Estimates, from a fitted model

# ML-estimated maximum zone-centre phonon frequency [cm-1]; ML-estimated volume per atom [Å³]; ML-estimated bulk modulus B [GPa]; ML-estimated thermal conductivity κ [W m⁻¹ K⁻¹]; ML-estimated melting temperature T_m [K]
TiFeBi0.78Sm0.22PbO6 715 12.8 100 1.59 1336
Zn2CaF6 499 12.7 77 3.61 1246
Na2In2Pd 227 23 41.8 34.0 831
NaZnB3O6 1491 11.2 42.1 3.11 1073
Rb2SiBr6 383 32 13.0 0.496 741
Co0.65Al2.35O4 806 9.4 216 7.3 2087
CaMg0.9Fe0.1SiO4 965 12.4 112 2.94 1842
CoN2 1053 8.2 230 40.2 1254
NaP(SiO3)2 1243 12.4 58 2.78 1050
Mn3Fe5O12 667 10.6 165 6.5 1726
CuBaO2 542 16.1 85 2.77 1649
LiGaF4 646 10.8 57 4.91 947
ZnAl1.97Cr0.03O4 767 9.5 209 10.5 2225
O8Te2Zr 906 12.3 128 5.6 1508
CuAu2F8 636 13.9 24.3 1.45 605
Rb4CrI2O10 902 18.8 24.5 0.85 851
Yb2HgS4 327 24 72 1.57 1587
SbCO 1570 21 12.3 4.86 587
Rb6GeO4(SeO4) 808 20 34.7 0.84 1044
Nb3IF6 587 16.6 42.4 2.15 1228
LaZnO3 645 12.4 145 4.17 1796
Tl2ReCl6 (Fm-3m) 349 26 21.2 0.69 754
Li3InS3 423 19.7 36.0 3.10 1212
Eu(MnSb3)4 204 25 60 1.92 1052